{"formula": "BaZrN2(001) covered by AuZn(110)", "xc": "ML-r²SCAN+rVV10", "minimum distance across the interface d_min [Å]": 2.21}
{"formula": "R-3m RbSmSe2(10-14) on Im-3m K(110)", "xc": "ML-r²SCAN+rVV10", "minimum distance across the interface d_min [Å]": 3.23}
{"formula": "Ge4As2Te7(0001) covered by CaCrO4(100)", "xc": "ML-r²SCAN+rVV10", "minimum distance across the interface d_min [Å]": 3.08}
{"formula": "CaO(100) covered by TbTe(100)", "xc": "ML-r²SCAN+rVV10", "minimum distance across the interface d_min [Å]": 2.31}
{"formula": "Pm-3m KZnF3(100) on Fm-3m Co2MnAl(100), fit 2", "xc": "ML-r²SCAN+rVV10", "minimum distance across the interface d_min [Å]": 1.94}
{"formula": "CaMg2As2(0001) covered by FeAl6(100)", "xc": "ML-r²SCAN+rVV10", "minimum distance across the interface d_min [Å]": 2.54}
{"formula": "CuGaS2(110) covered by BeTe(110), lattice match 2", "xc": "ML-r²SCAN+rVV10", "minimum distance across the interface d_min [Å]": 2.06}
{"formula": "I4/mcm CuAl2(110) on F-43m GaN(110)", "xc": "ML-r²SCAN+rVV10", "minimum distance across the interface d_min [Å]": 1.89}
{"formula": "SrMg2As2(0001) covered by Ir(111)", "xc": "ML-r²SCAN+rVV10", "minimum distance across the interface d_min [Å]": 2.55}
{"formula": "Ba3In2O6(001) covered by MnGa(101)", "xc": "ML-r²SCAN+rVV10", "minimum distance across the interface d_min [Å]": 1.95}
{"formula": "YOF(0001) covered by Hf5Ge3(10-10)", "xc": "ML-r²SCAN+rVV10", "minimum distance across the interface d_min [Å]": 2.16}
{"formula": "Cu3Sn(100) covered by hexagonal MoS2(0001)", "xc": "ML-r²SCAN+rVV10", "minimum distance across the interface d_min [Å]": 2.51}
{"formula": "Ti3Al(0001) covered by TaC(100)", "xc": "ML-r²SCAN+rVV10", "minimum distance across the interface d_min [Å]": 2.13}
{"formula": "CaF2(110) covered by BaSe(100)", "xc": "ML-r²SCAN+rVV10", "minimum distance across the interface d_min [Å]": 2.72}
{"formula": "Au(110) covered by CaMg2Bi2(10-11), lattice match 3", "xc": "ML-r²SCAN+rVV10", "minimum distance across the interface d_min [Å]": 2.63}
{"formula": "TiO2(110) (P42/mnm) covered by CoPt(001)", "xc": "ML-r²SCAN+rVV10", "minimum distance across the interface d_min [Å]": 1.92}
{"formula": "VS4(11-1) covered by TiO(001)", "xc": "ML-r²SCAN+rVV10", "minimum distance across the interface d_min [Å]": 2.27}
{"formula": "CaGeN2(110) covered by AuZn(100), lattice match 2", "xc": "ML-r²SCAN+rVV10", "minimum distance across the interface d_min [Å]": 1.93}
{"formula": "P63/mmc Ho(10-11) on Pnnm InS(100)", "xc": "ML-r²SCAN+rVV10", "minimum distance across the interface d_min [Å]": 2.55}
{"formula": "ScF3(110) covered by cubic ZrO2(111), lattice match 2", "xc": "ML-r²SCAN+rVV10", "minimum distance across the interface d_min [Å]": 1.98}
{"formula": "FeAs2(101) covered by MnPt(001)", "xc": "ML-r²SCAN+rVV10", "minimum distance across the interface d_min [Å]": 2.48}
{"formula": "ZrTe3(001) covered by MgSe(100)", "xc": "ML-r²SCAN+rVV10", "minimum distance across the interface d_min [Å]": 3.37}
{"formula": "tetragonal ZrO2(101) covered by triclinic HfZrO4(001) [baddeleyite (001)]", "xc": "ML-r²SCAN+rVV10", "minimum distance across the interface d_min [Å]": 2.05}
{"formula": "CaI2(0001) covered by LaRh(010)", "xc": "ML-r²SCAN+rVV10", "minimum distance across the interface d_min [Å]": 3.32}